Zr3Ga2 on 4H-SiC(0001) by ML-r2SCAN with HSE06 band edges (remark: this method failed a lab check) → Φ$_{Bn}$ 0.91 eV
YIr2 on SiGe(110) by ML-r2SCAN with HSE06 band edges (remark: this method failed a lab check) → Φ$_{Bn}$ 0.65 eV
Hf5Ga3 on AlN(000-1) by ML-r2SCAN with HSE06 band edges (remark: this method failed a lab check) → Φ$_{Bn}$ 2.36 eV
film of TaMoN on InGaP$_2$(110) by ML-r2SCAN with HSE06 band edges (remark: this method failed a lab check) → Φ$_{Bn}$ 0.78 eV
Co3B on diamond(001) by ML-r2SCAN with HSE06 band edges (remark: this method failed a lab check) → Φ$_{Bn}$ 4.28 eV
film of Pd$_2$Ga on InGaAs$_2$(110) by ML-r2SCAN with HSE06 band edges (remark: this method failed a lab check) → Φ$_{Bn}$ 0.00 eV
film of TaCr$_2$ on Ga$_2$AsP(001) by ML-r2SCAN with HSE06 band edges (remark: this method failed a lab check) → Φ$_{Bn}$ 1.00 eV
film of TiCu$_2$Al on 3C-SiC(110) by ML-r2SCAN with HSE06 band edges (remark: this method failed a lab check) → Φ$_{Bn}$ 0.50 eV
film of HfSi$_2$ on 6H-SiC(000$\bar{1}$) by ML-r2SCAN with HSE06 band edges (remark: this method failed a lab check) → Φ$_{Bn}$ 1.45 eV
film of Y$_2$In on GaN(000$\bar{1}$) by ML-r2SCAN with HSE06 band edges (remark: this method failed a lab check) → Φ$_{Bn}$ 0.55 eV
film of TaIr$_3$ on β-Ga$_2$O$_3$($\bar{2}$01) by ML-r2SCAN with HSE06 band edges (remark: this method failed a lab check) → Φ$_{Bn}$ 0.37 eV
ScCu2Ga on diamond(111) by ML-r2SCAN with HSE06 band edges (remark: this method failed a lab check) → Φ$_{Bn}$ 4.09 eV
film of YCu$_2$ on Si(111), with interfacial Mg by ML-r2SCAN with HSE06 band edges (remark: this method failed a lab check) → Φ$_{Bn}$ 0.37 eV
film of LaSi$_2$ on AlN(0001) by ML-r2SCAN with HSE06 band edges (remark: this method failed a lab check) → Φ$_{Bn}$ 1.91 eV
film of YGa$_6$ on GaAs(001) by ML-r2SCAN with HSE06 band edges (remark: this method failed a lab check) → Φ$_{Bn}$ 0.36 eV
film of Ru$_2$B$_3$ on ZnO(000$\bar{1}$) by ML-r2SCAN with HSE06 band edges (remark: this method failed a lab check) → Φ$_{Bn}$ 0.04 eV
film of RhAs on CdZnTe$_2$(001) by ML-r2SCAN with HSE06 band edges (remark: this method failed a lab check) → Φ$_{Bn}$ 0.78 eV
film of VNi$_2$ on ZnTe(110) by ML-r2SCAN with HSE06 band edges (remark: this method failed a lab check) → Φ$_{Bn}$ 0.95 eV
YRh5 on Si(111) by ML-r2SCAN with HSE06 band edges (remark: this method failed a lab check) → Φ$_{Bn}$ 0.55 eV
film of Na on β-Ga$_2$O$_3$(010) by ML-r2SCAN with HSE06 band edges (remark: this method failed a lab check) → Φ$_{Bn}$ 0.42 eV
Ta5As4 on GaAs(110) by ML-r2SCAN with HSE06 band edges (remark: this method failed a lab check) → Φ$_{Bn}$ 0.69 eV
film of V$_2$Ga$_5$ on CdS(000$\bar{1}$) by ML-r2SCAN with HSE06 band edges (remark: this method failed a lab check) → Φ$_{Bn}$ 0.18 eV
film of Ca$_2$In on AlN(0001) by ML-r2SCAN with HSE06 band edges (remark: this method failed a lab check) → Φ$_{Bn}$ 2.40 eV
Hf3Si2 on GaN(000-1) by ML-r2SCAN with HSE06 band edges (remark: this method failed a lab check) → Φ$_{Bn}$ 0.76 eV